# Approximate values from a learned model for possibly hypothetical materials (not simulated directly)

| compound | symmetry | functional | estimated bandgap energy [eV] |
|---|---|---|---|
| monoclinic calcium cerium thorium nitride (Ca2CeThN4) | P2/m | ML-HSE06 | 2.2 |
| rhombohedral thallium scandium plutonium sulfide (Tl4ScPu3S8) | R-3m | ML-HSE06 | 2.0 |
| orthorhombic cadmium protactinium plutonium oxide (Cd2PaPuO8) | I222 | ML-HSE06 | 2.8 |
| monoclinic Sc3PoSe2O9 | P2_1/c | ML-HSE06 | 1.5 |
| triclinic AuCuSb2Se4 | P-1 | ML-HSE06 | 1.3 |
| tetragonal CuCd2SiTe4 | I-42m | ML-HSEsol | 0.1 |
| Ba2YTe4 | P21/m | ML-HSE06 | 0.0 |
| monoclinic NaAlSi2N4 | Pc | ML-HSE06 | 5.5 |